Task: estimate the ML-HSE06 result for the (10-2) surface of Sn(SO3)2 [P21/c] (from the bulk band edges).
Answer: VBM depth below vacuum 9.17 eV

Q: What does ML-r2SCAN+rVV10 give for the (010) face of monoclinic Ba4Ti2SiSe11 [Cc] (from the bulk band edges)?
A: The VBM depth below vacuum is 5.03 eV.

Q: What does ML-r2SCAN+U give for the (10-11) face of rhombohedral Mn2(SO4)3 [R-3] (from the bulk band edges)?
A: The VBM depth below vacuum is 8.56 eV.

Q: What does ML-HSE06 give for the (110) face of cubic CuBi5S8 [F-43m] (from the bulk band edges)?
A: The VBM depth below vacuum is 5.44 eV.

Task: estimate the ML-r²SCAN result for the (11-1) face of monoclinic InF2 [C2/c] (from the bulk band edges).
Answer: VBM depth below vacuum 5.37 eV

Q: What does ML-HSE06 give for the (110) surface of Cs2SnCl4 [I4/mmm] (from the bulk band edges)?
A: The VBM depth below vacuum is 4.71 eV.

Task: estimate the ML-HSE06 result for the (100) surface of PF3·2HF [P1] (from the bulk band edges).
Answer: VBM depth below vacuum 8.71 eV

Q: What does ML-r²SCAN give for the (22-1) face of monoclinic ScGaAl2O6 [C2/c] (from the bulk band edges)?
A: The VBM depth below vacuum is 7.68 eV.

Q: What does ML-HSE06 give for the (101) face of tetragonal LaAsO4 [I41/a] (from the bulk band edges)?
A: The VBM depth below vacuum is 6.84 eV.

Q: What does ML-r2SCAN+rVV10 give for the (1-11) surface of C18H20CuIn4O6 [P-1] (from the bulk band edges)?
A: The VBM depth below vacuum is 5.70 eV.

Q: What does ML-r2SCAN+rVV10 give for the (101) face of orthorhombic Sb2Te3 [Pnma] (from the bulk band edges)?
A: The VBM depth below vacuum is 5.04 eV.

Task: estimate the ML-HSE06 result for the (120) face of orthorhombic BiCu2SbS4 [Pmc21] (from the bulk band edges).
Answer: VBM depth below vacuum 5.42 eV

Q: What does ML-HSE06 give for the (010) face of thortveitite-type Mn2As2O7 (from the bulk band edges)?
A: The VBM depth below vacuum is 6.83 eV.

Q: What does ML-HSE06 give for the (31-2) face of monoclinic AgCuAl2O4 [C2/c] (from the bulk band edges)?
A: The VBM depth below vacuum is 5.50 eV.

Q: What does ML-HSE06 give for the (001) face of monoclinic LaSmSiO5 [P21/c] (from the bulk band edges) (remark: 4f levels left out)?
A: The VBM depth below vacuum is 6.37 eV.

Task: estimate the ML-HSE06 result for the (100) surface of ScAsO4 [I41/amd] (from the bulk band edges).
Answer: VBM depth below vacuum 9.27 eV

Task: estimate the ML-r²SCAN result for the (01-11) face of trigonal Ba3Lu2MoO9 [P-3m1] (from the bulk band edges).
Answer: VBM depth below vacuum 4.52 eV

Task: estimate the ML-r²SCAN result for the (110) face of monoclinic Ba2LaTaO6 [P21/c] (from the bulk band edges).
Answer: VBM depth below vacuum 4.54 eV

Task: estimate the ML-r²SCAN result for the (100) surface of ErTiO3Cl [C2/m] (from the bulk band edges) (remark: 4f levels left out).
Answer: VBM depth below vacuum 8.16 eV

Task: estimate the ML-HSE06 result for the (131) face of monoclinic ScNbZnWO8 [C2/c] (from the bulk band edges).
Answer: VBM depth below vacuum 8.56 eV

Task: estimate the ML-r²SCAN result for the (01-18) face of rhombohedral AuScS2 [R-3m] (from the bulk band edges).
Answer: VBM depth below vacuum 5.77 eV

Q: What does ML-HSE06 give for the (11-20) face of rhombohedral LiBiF6 [R-3] (from the bulk band edges)?
A: The VBM depth below vacuum is 12.06 eV.

Task: estimate the ML-HSE06 result for the (10-1) face of monoclinic Sr2SnSbN [P21/m] (from the bulk band edges).
Answer: VBM depth below vacuum 3.73 eV

Q: What does ML-r²SCAN give for the (11-1) face of monoclinic C8H18Cd2Cl4N2O6 [P21/c] (from the bulk band edges)?
A: The VBM depth below vacuum is 7.33 eV.

Task: estimate the ML-r²SCAN result for the (110) face of triclinic Ca2CrTa2O8 [P-1] (from the bulk band edges).
Answer: VBM depth below vacuum 3.68 eV

Q: What does ML-r2SCAN+U give for the (201) face of monoclinic KFe(SO4)2 [C2/m] (from the bulk band edges)?
A: The VBM depth below vacuum is 8.29 eV.

Q: What does ML-r2SCAN+rVV10 give for the (0001) face of rhombohedral HgZnS2 [R3m] (from the bulk band edges)?
A: The VBM depth below vacuum is 5.63 eV.

Q: What does ML-r²SCAN give for the (0001) face of trigonal Rb2HfF6 [P-3m1] (from the bulk band edges)?
A: The VBM depth below vacuum is 8.48 eV.

Task: estimate the ML-HSE06 result for the (130) face of orthorhombic KBi2LiTe4 [Cmc21] (from the bulk band edges).
Answer: VBM depth below vacuum 5.02 eV

Q: What does ML-r²SCAN give for the (100) face of monoclinic K4Ti3S14 [C2/c] (from the bulk band edges)?
A: The VBM depth below vacuum is 4.57 eV.

Q: What does ML-HSE06 give for the (001) surface of AgScCr2O8·2H2O [P-1] (from the bulk band edges)?
A: The VBM depth below vacuum is 7.53 eV.

Q: What does ML-r2SCAN+U give for the (10-14) face of rhombohedral BaPO2 [R-3m] (from the bulk band edges)?
A: The VBM depth below vacuum is 3.57 eV.